Estimated by a model fitted to DFT

Mo2B (101) (CuAl2 type)–Ba (110) interface
functional: ML-estimated r2SCAN+rVV10
remark: this method has passed no lab check, and failed one on pairs that react
work of separation: 2.06 J m⁻²

Pm-3m BaSnO3 (100) on Fd-3m Si (100)
functional: ML-estimated r2SCAN+rVV10
work of separation: 2.9 J m⁻²

P4/mcc NbTe4 (110) on Cmmm Ta5B6 (010)
functional: ML-estimated r2SCAN+rVV10
work of separation: 1.77 J m⁻²

P4/nmm ZrSiSe(001) on P4/nmm AgLaOS(001)
functional: ML-estimated r2SCAN+rVV10
remark: this method failed a lab check: work of separation
work of separation: 0.76 J m⁻²

Pnnm CuSe2 (010) on I41/amd Sn (100)
functional: ML-estimated r2SCAN+rVV10
work of separation: 0.61 J m⁻²

Cmcm Hf3AlN(010) on C2/c SrGa4O7(100)
functional: ML-estimated r2SCAN+rVV10
remark: this method failed a lab check: work of separation
work of separation: 3.78 J m⁻²

Pm-3n V3Si(110) on Pm-3m RbHgF3(110)
functional: ML-estimated r2SCAN+rVV10
remark: this method failed a lab check: work of separation
work of separation: 3.87 J m⁻²

Pnma PdSi (011) on P212121 BaGeO3 (001)
functional: ML-estimated r2SCAN+rVV10
remark: this method failed a lab check: work of separation
work of separation: 1.26 J m⁻²

Cmcm YGe3(010) on P-4m2 AlGaAs2(001) [zincblende (100)]
functional: ML-estimated r2SCAN+rVV10
remark: this method failed a lab check: work of separation
work of separation: 2.07 J m⁻²

Fm-3m CoSi2 (110) on P21/m HfS3 (001)
functional: ML-estimated r2SCAN+rVV10
remark: this method failed a lab check: work of separation
work of separation: 1.25 J m⁻²

Pnma YCrO3 (110) on P63/mmc CaIn2P2 (0001)
functional: ML-estimated r2SCAN+rVV10
work of separation: 1.25 J m⁻²

P63/mmc AlTi4N3 (0001) on P63/mmc Pt2Si3 (0001)
functional: ML-estimated r2SCAN+rVV10
work of separation: 4.48 J m⁻²